Rb<sub>3</sub>DySc<sub>2</sub>Hg<sub>3</sub>Te<sub>9</sub> (space group Amm2); ML-HSE06 hybrid DFT (remark: 4f levels left out); estimated band gap: 1.5 eV
Gd<sub>17</sub>BiO<sub>27</sub> (gadolinium bismuth oxide) (space group P3), (10-11) surface; ML-r2SCAN+rVV10; specific surface energy: 1.2 J/m2
Fm-3m Cs2TeBr6(100) on P21/c La2SiO5(100), fit 3; ML-r2SCAN+rVV10 with HSE06 band edges; VBO (Cs<sub>2</sub>TeBr<sub>6</sub> relative to La<sub>2</sub>SiO<sub>5</sub>): 0.6 eV
amorphous La93Si7 oxide; ML-r2SCAN+rVV10 (remark: a learned potential made the glass); modulus of elasticity in tension: 77 GPa
InP2O2N3 (space group P21/c); ML-r2SCAN meta-GGA; ΔE<sub>f</sub>: -1.1 eV/atom
Ca6MnO8 (space group Fm-3m); ML-r2SCAN meta-GGA; electronic part of the relative permittivity at the r²SCAN level: 3.7
ZnMnNiO<sub>4</sub> (zinc manganese nickel oxide) (space group Cmcm); ML-HSE06 hybrid DFT; ion-clamped dielectric constant: 5.4
Zn<sub>2</sub>SN<sub>3</sub> (space group Pa-3); ML-HSE06 hybrid DFT; ion-clamped dielectric constant: 5.1
melt-quenched amorphous AlHfO<sub>x</sub> (Al:Hf = 83:17); ML-r2SCAN+rVV10 (remark: a learned potential made the glass); formation energy: -3.3 eV/atom
ZrSc<sub>6</sub>TiCo<sub>4</sub>Ge<sub>5</sub> (space group P4mm); ML-r2SCAN meta-GGA; bulk elastic modulus: 109 GPa
diamond(111) with a ScRu overlayer; ML-r2SCAN with HSE06 band edges (remark: this method failed a lab check); electron injection barrier: 4.2 eV
Fe(110) on Ta2C(01−11) (anti-CdI2 structure); ML-r2SCAN+rVV10 (remark: this method failed a lab check); W<sub>sep</sub>: 4.2 J/m2
TiV<sub>9</sub>W<sub>2</sub>Si<sub>4</sub> (titanium vanadium tungsten silicide) (space group P-4m2); ML-r2SCAN meta-GGA; ΔE<sub>f</sub>: -0.5 eV/atom
Na<sub>3</sub>Al<sub>3</sub>Sb<sub>4</sub> (sodium aluminum antimonide) (space group I-43d); ML-DD-RSH-CAM; estimated band gap: 1.1 eV
FeV<sub>2</sub>O<sub>7</sub> (iron vanadium oxide) (space group P2<sub>1</sub>/m); ML-r2SCAN+U (remark: without LO-TO splitting); highest optical phonon frequency at Γ: 1032 cm^-1
UCu4Au (space group F-43m); ML-r2SCAN+rVV10; ΔE<sub>f</sub>: -0.1 eV/atom
cubic BaTe(100)/cubic Ge(111) junction; ML-r2SCAN+rVV10 (remark: this method failed a lab check); W<sub>sep</sub>: 0.8 J/m2
Pmc21 ScAlN2(010) [wurtzite (10-10)] on P-6m2 TaN(10-11), fit 4; ML-r2SCAN+rVV10 (remark: this method failed a lab check); W<sub>sep</sub>: 3.5 J/m2
SrMnF4 (space group Ama2); ML-r2SCAN+U; m<sub>h</sub>: 17 m_0
Ba<sub>2</sub>Y<sub>7</sub>Mg<sub>3</sub>B<sub>21</sub>O<sub>47</sub> (space group P2/m), temperature: 300 K; ML-r2SCAN meta-GGA; isotopically pure lattice thermal conductivity: 5 W m-1 K-1
Au(001) coating on Sr-terminated SrHfO<sub>3</sub>(010); ML-r2SCAN+rVV10 with HSE06 band edges; electron injection barrier: 3.4 eV
amorphous Hf63Si31Mo6 oxide; ML-r2SCAN+rVV10 (remark: a learned potential made the glass); modulus of elasticity in tension: 106 GPa
Zr2RhIr3 (space group Pmma), (001) surface; ML-r2SCAN meta-GGA; vacuum work function: 4.6 eV
Cd<sub>2</sub>TeSe (space group I-42d), point defect Pm<sub>Cd</sub>; ML-r2SCAN+rVV10 with HSE06 band edges (remark: further charges may be stable; 4f levels left out); (+1/0) defect level above the top of the valence band: 1.5 eV
In<sub>3</sub>AsP<sub>2</sub> (space group Cc), point defect H<sub>i</sub>; ML-r2SCAN+rVV10 with HSE06 band edges (remark: further charges may be stable); (+1/0) defect level above the top of the valence band: 1.1 eV
Zn<sub>2</sub>TaP<sub>3</sub> (zinc tantalum phosphide) (space group Cmc2<sub>1</sub>), point defect Ta<sub>Zn</sub>; ML-r2SCAN with HSE06 band edges (remark: further charges may be stable); (0/−1) defect level above the top of the valence band: 1.5 eV
Rb<sub>4</sub>CaMg<sub>2</sub>Al<sub>2</sub>S<sub>10</sub> (space group P2<sub>1</sub>); ML-r2SCAN meta-GGA (remark: without LO-TO splitting); highest optical phonon frequency at Γ: 547 cm^-1
HfFeO<sub>3</sub> (hafnium iron oxide) (space group Im-3m); ML-HSE06, on the structure from r2SCAN+rVV10; high-frequency dielectric constant (HSE06): 4.5
melt-quenched amorphous B<sub>0.75</sub>Si<sub>0.25</sub>O<sub>x</sub>; ML-r2SCAN+rVV10 (remark: a learned potential made the glass); modulus of elasticity in tension: 32 GPa
hexagonal Nb<sub>2</sub>AlC(0001)/Ta<sub>4</sub>GaP<sub>3</sub>(0001) (P6<sub>3</sub>/mmc) junction; ML-r2SCAN+rVV10 (remark: this method failed a lab check); W<sub>sep</sub>: 5.3 J/m2
Ba<sub>2</sub>La<sub>4</sub>Ta<sub>2</sub>Sb<sub>2</sub>O<sub>11</sub> (space group P1), Ta_La + La_Ta antisite pair, charge: 0; ML-r2SCAN meta-GGA; ΔE for site exchange of a nearby atom pair: 4.6 eV
Na<sub>3</sub>Al<sub>2</sub>V<sub>3</sub>O<sub>12</sub> (sodium aluminum vanadium oxide) (space group Ia-3d), Na_Al + Al_Na antisite pair, charge: 0; ML-r2SCAN meta-GGA; ΔE for site exchange of a nearby atom pair: 2.9 eV